Values estimated by a neural network for possibly hypothetical materials

Formula & Symmetry & Case & Method & E_surf [J/m2] \\
\hline
Mg3Zr3N(311) surface & Fd-3m & - & ML-r2SCAN+rVV10 & 1.6 \\
Co2AgAl3(103) surface & P4/mmm & - & ML-DFT (r2SCAN) & 1.7 \\
Ho14Fe21Ru4W11(0001) surface & R-3m & - & ML-DFT (r2SCAN) & 2.0 \\
Ti2PtO6(20-3) surface & C2/m & - & ML-DFT (r2SCAN) & 1.1 \\
Er3CuAl3B2(10-10) surface & P-62m & - & ML-DFT (LDA) & 1.7 \\
CaHgGe2O6(110) surface & C2/c & - & ML-r2SCAN+U+rVV10 & 0.8 \\
Pt3Y2Au4(100) surface & C2/m & - & ML-r2SCAN+rVV10 & 1.5 \\
HfSeO(101) surface & P42/mmc & - & ML-r2SCAN+rVV10 & 1.0 \\
Ba3ZnP2O9(0001) surface & P-3m1 & - & ML-r2SCAN+rVV10 & 0.8 \\
Na2Ba3Sr3Ca2B6N12(01-1) surface & P-1 & - & ML-DFT (r2SCAN) & 0.9 \\
CaYPd5As2(110) surface & P4/mmm & - & ML-DFT (r2SCAN) & 1.1 \\
Sr3Cu2Sc2O5S2 & I4/mmm & (001) surface & ML-DFT (r2SCAN) & 0.9 \\
Mg2O(NO3)2(100) surface & Pa-3 & - & ML-DFT (r2SCAN) & 0.3 \\
BaTa2O6(010) surface & C2/m & - & ML-DFT (r2SCAN) & 0.8 \\
CaNd2Ga2S7(100) surface & Cmcm & - & ML-DFT (r2SCAN) & 0.7 \\
AgZnInS3(201) surface & C2221 & - & ML-DFT (r2SCAN) & 0.5 \\